# Approximate values from a learned model for real and hypothetical materials

jarosite-type NaV3(SO4)2(OH)6 by ML-r2SCAN+U, with HSE06's ε∞ => static permittivity 8.6
rhombohedral SnNb3S6 (R3m, #160) by ML-PBEsol + SOC => phonon-limited resistivity at 300 K 91 μΩ cm